Surrogate-model predictions

Task: estimate the ML-predicted r2SCAN+rVV10 result for the PaAs2 (001)/Ru2B3 (10-12) interface.
Answer: work of separation 2.6 J/m^2

Q: What does ML-predicted r2SCAN+rVV10 give for the MgGeP2 (001)/SrS2 (112) interface?
A: The work of separation is 0.93 J/m^2.

Q: What does ML-predicted r2SCAN+rVV10 give for the Y2BiO2 (103)/rhombohedral GeTe (11-20) interface (remark: this method failed a lab check: work of separation)?
A: The work of separation is 0.8 J/m^2.

Q: What does ML-predicted r2SCAN+rVV10 give for P213 RhSi(100) on P4/mmm TaRu(110)?
A: The work of separation is 4.17 J/m^2.

Q: What does ML-predicted r2SCAN+rVV10 give for the Zr5Si3 (10-10)/K2HgO2 (001) interface (remark: this method failed a lab check: work of separation)?
A: The work of separation is 2.93 J/m^2.

Q: What does ML-predicted r2SCAN+rVV10 give for the Ti5Si3 (0001)/Ni (111) interface?
A: The work of separation is 4.39 J/m^2.

Task: estimate the ML-predicted r2SCAN+rVV10 result for the TmTl (110)/TmMg (100) interface.
Answer: work of separation 2.11 J/m^2

Q: What does ML-predicted r2SCAN+rVV10 give for Pm-3m LaSn3(110) on P4/mbm V3B2(201)?
A: The work of separation is 2.43 J/m^2.